Machine-learning estimates for known or invented materials (not simulated directly).

| Crystal | Functional | Remark | Result |
|---|---|---|---|
| P63/mmc Mg(0001)/I4/mmm Mn3Ga(001) junction | ML-r2SCAN+rVV10 | this method failed a lab check | work per unit area to separate the interface into two free surfaces 2.2 J/m² |
| a-Si-B-Ca-La-O (cation ratio Si:B:Ca:La = 61:21:9:9) | ML-r2SCAN with HSE06's shift | a learned potential made the glass; this method failed a lab check | predicted Tauc gap 6.7 eV |